At the ML-r²SCAN+rVV10 level, a film of Pd (111) on TaB (111) (remark: this method failed a lab check) shows a work of separation of 4.68 J/m². According to ML-r²SCAN+rVV10, a film of Ni (111) on B-terminated AlB2 (0001) (remark: this method failed a lab check) has a work of separation of 4.35 J/m². According to ML-r²SCAN+rVV10, a film of Al (001) on B-terminated TiB2 (0001) (remark: this method failed a lab check) has a work of separation of 3.62 J/m². According to ML-r²SCAN+rVV10, a film of AgMg (110) on MgGa2O4 (001) (remark: this method failed a lab check) has a work of separation of 0.95 J/m². At the ML-r²SCAN+rVV10 level, a film of Rh (001) on RuB2 (110) (remark: this method failed a lab check) shows a work of separation of 4.96 J/m². At the ML-r²SCAN+rVV10 level, a film of CuZn (110) on Ti-terminated Ti2AlC (0001) (remark: this method failed a lab check) shows a work of separation of 4.09 J/m². At the ML-r²SCAN+rVV10 level, Cr(110) on Sb2O3(100) (valentinite structure) (remark: this method failed a lab check) shows a work of separation of 0.96 J/m². At the ML-r²SCAN+rVV10 level, a film of Pb (111) on LiF (001) (remark: this method failed a lab check) shows a work of separation of 0.25 J/m². According to ML-r²SCAN+rVV10, a film of Y (0001) on Y2SiO5 (001) (remark: this method failed a lab check) has a work of separation of 1.59 J/m². According to ML-r²SCAN+rVV10, a film of Ce (111) on ThO2 (111) (remark: this method failed a lab check) has a work of separation of 1.25 J/m². At the ML-r²SCAN+rVV10 level, a film of CuPd (110) on LiF (110) (remark: this method failed a lab check) shows a work of separation of 0.64 J/m². At the ML-r²SCAN+rVV10 level, CuZn(110) on Li3PO4(010) (lithiophosphate structure) (remark: this method failed a lab check) shows a work of separation of 0.48 J/m². According to ML-r²SCAN+rVV10, a film of Os (0001) on Pd2Si (0001) (remark: this method failed a lab check) has a work of separation of 3.67 J/m². According to ML-r²SCAN+rVV10, a film of Pd (001) on Al-terminated Ti3AlC2 (0001) (remark: this method failed a lab check) has a work of separation of 4.82 J/m². According to ML-r²SCAN+rVV10, Nb(110) on Si-ended Ti3SiC2(0001) (312 MAX structure) (remark: this method failed a lab check) has a work of separation of 4.81 J/m². At the ML-r²SCAN+rVV10 level, a film of Mo (110) on LaInO3 (001) (remark: this method failed a lab check) shows a work of separation of 2.78 J/m². According to ML-r²SCAN+rVV10, a film of AgMg (110) on Ti-terminated Ti5Si3 (10−11) (remark: this method failed a lab check) has a work of separation of 2.32 J/m². According to ML-r²SCAN+rVV10, a film of In (101) on Sc2Si2O7 (110) (remark: this method failed a lab check) has a work of separation of 0.40 J/m². According to ML-r²SCAN+rVV10, a film of Pt (111) on SrMoO4 (001) (remark: this method failed a lab check) has a work of separation of 0.71 J/m². According to ML-r²SCAN+rVV10, a film of TiAl (101) on B-terminated AlB2 (0001) (remark: this method failed a lab check) has a work of separation of 4.38 J/m². At the ML-r²SCAN+rVV10 level, Fe(110) on MgWO4(−111) (wolframite structure) (remark: this method failed a lab check) shows a work of separation of 1.44 J/m². According to ML-r²SCAN+rVV10, a film of Ba (110) on TaN-terminated tungsten carbide-type TaN (10−11) (remark: this method failed a lab check) has a work of separation of 1.73 J/m². According to ML-r²SCAN+rVV10, a film of Li (110) on LaAlO3 (11−20) (remark: this method failed a lab check) has a work of separation of 1.26 J/m². At the ML-r²SCAN+rVV10 level, a film of CoAl (110) on BaO-terminated BaSnO3 (001) (remark: this method failed a lab check) shows a work of separation of 0.79 J/m². According to ML-r²SCAN+rVV10, a film of Fe (110) on SnO2-terminated BaSnO3 (001) (remark: this method failed a lab check) has a work of separation of 2.33 J/m². According to ML-r²SCAN+rVV10, a film of Ta (110) on WSi2 (110) (remark: this method failed a lab check) has a work of separation of 4.99 J/m². According to ML-r²SCAN+rVV10, a film of NiAl (110) on O-terminated PtCoO2 (01−11) (remark: this method failed a lab check) has a work of separation of 2.58 J/m². According to ML-r²SCAN+rVV10, a film of La (001) on WO3 (−101) (remark: this method failed a lab check) has a work of separation of 3.42 J/m². According to ML-r²SCAN+rVV10, a film of Al (111) on ZnO (10−10) (remark: this method failed a lab check) has a work of separation of 1.59 J/m². At the ML-r²SCAN+rVV10 level, AgMg(110) on Li3PO4(110) (lithiophosphate structure) (remark: this method failed a lab check) shows a work of separation of 0.46 J/m². According to ML-r²SCAN+rVV10, a film of Os (0001) on SrF2 (111) (remark: this method failed a lab check) has a work of separation of 0.55 J/m². At the ML-r²SCAN+rVV10 level, a film of Na (110) on Li3PO4 (010) (remark: this method failed a lab check) shows a work of separation of 0.25 J/m².